BaNb<sub>2</sub>N<sub>4</sub> (space group #57) was studied in an ML model of an optimally tuned hybrid with spin-orbit coupling, where its predicted bandgap energy equals 3.03 eV.
the SiGe<sub>3</sub>/amorphous AlO<sub>0.6</sub>N<sub>0.6</sub> interface was studied in ML-r2SCAN with hybrid band edges (remark: a learned potential made the glass; this method failed a lab check), where its conduction-band edge of the insulator above that of the semiconductor equals 1.71 eV.
WB(110) with a V(110) overlayer was studied in ML-r2SCAN+rVV10 (remark: this method failed a lab check), where its W<sub>sep</sub> equals 5.13 J m-2.
Nd<sub>3</sub>In<sub>3</sub>Sb<sub>8</sub>As<sub>2</sub> (space group #11) was studied in ML-r2SCAN+rVV10, where its intraband plasma frequency equals 2.82 eV.
rhombohedral KSmS<sub>2</sub>(0001)/orthorhombic CuSbS<sub>2</sub>(001) was studied in ML-r2SCAN+rVV10 with HSE06 band edges (remark: 4f levels left out), where its valence-band edge of the film above that of the substrate equals 1.00 eV.
Within ML-r2SCAN, without spin-orbit coupling, over all directions, RbKAgNbS<sub>4</sub> (space group #15) is found to have an electron effective mass of 3.5 m_e.
Within ML-r2SCAN+rVV10 with HSE06 band edges, a cubic Ir(100) contact on cubic MnO(100) (remark: this method failed a lab check) is found to have an n-SBH of 1.47 eV.
MgIn<sub>2</sub>SnN<sub>4</sub> (space group #82) was studied in ML-DFT-r2SCAN, where its K<sub>0</sub> equals 136 GPa.